Learned estimates of DFT results.

Compound & Space group & System & Method & Remark & Result \\
\hline
tetragonal Nd$_{2}$ZnO$_{4}$ & P4$_{2}$/ncm & native Zn interstitial, in the growth limit that most favours this defect & ML-r2SCAN with HSE06 band edges & further charges may be stable & formation energy with Fermi level in mid gap 1.4 eV \\
orthorhombic Cd$_{2}$ZnSe$_{2}$Te & Cmc2$_{1}$ & Zn monovacancy, in the growth limit that most favours this defect & ML-r2SCAN+rVV10 with HSE06 band edges & further charges may be stable & formation energy with Fermi level in mid gap 1.3 eV \\
cubic In$_{3}$AlAs$_{4}$ & P$\bar{4}$3m & substitutional Au impurity at the In site & an ML model of the study of a defect (r2SCAN+rVV10, against HSE06's band edges) & further charges may be stable & defect's formation energy in mid-gap, under the growth that favours it 1.7 eV \\
tetragonal Zn$_{2}$SnSe$_{4}$ & I$\bar{4}$ & substitutional Fe impurity at the Sn site, in the growth limit that most favours this defect & ML-r2SCAN+rVV10 with HSE06 band edges & further charges may be stable & formation energy with Fermi level in mid gap 0.9 eV \\
orthorhombic Cs$_{5}$Nb$_{2}$S$_{4}$I$_{9}$ & Immm & S monovacancy, in the growth limit that most favours this defect & ML-r2SCAN+rVV10 with HSE06 band edges & further charges may be stable & formation energy with Fermi level in mid gap 0.4 eV \\
rhombohedral MgSnO$_{3}$ & R$\bar{3}$ & substitutional Mo impurity at the Sn site, in the growth limit that most favours this defect & ML-r2SCAN with HSE06 band edges & further charges may be stable & formation energy with Fermi level in mid gap -0.6 eV \\
orthorhombic Ba$_{2}$BiInSe$_{5}$ & Cmc2$_{1}$ & substitutional S impurity at the Se site, in the growth limit that most favours this defect & ML-r2SCAN+rVV10 with HSE06 band edges & further charges may be stable & formation energy with Fermi level in mid gap 0.2 eV \\
orthorhombic Cd$_{2}$PI & Pna2$_{1}$ & substitutional Na impurity at the Cd site & an ML model of the study of a defect (r2SCAN, against HSE06's band edges, with one trapped carrier's self-interaction removed) & further charges may be stable & defect's formation energy in mid-gap, under the growth that favours it 1.4 eV \\
rhombohedral Bi$_{2}$CaZrO$_{6}$ & R3 & substitutional Ba impurity at the Ca site, in the growth limit that most favours this defect & ML-r2SCAN with HSE06 band edges & further charges may be stable & formation energy with Fermi level in mid gap 1.0 eV \\
monoclinic Mg$_{5}$CdO$_{6}$ & C2/m & substitutional Co impurity at the Mg site, in the growth limit that most favours this defect & ML-r2SCAN with HSE06 band edges & further charges may be stable & formation energy with Fermi level in mid gap 0.2 eV \\
monoclinic Mg$_{2}$C$_{3}$ & C2/m & substitutional Mo impurity at the C site, in the growth limit that most favours this defect & ML-r2SCAN with HSE06 band edges & further charges may be stable & formation energy with Fermi level in mid gap 5.2 eV \\
monoclinic PdGeS$_{3}$ & C2/m & substitutional Al impurity at the Ge site & an ML model of the study of a defect (r2SCAN+rVV10, against HSE06's band edges) & further charges may be stable & defect's formation energy in mid-gap, under the growth that favours it 0.6 eV \\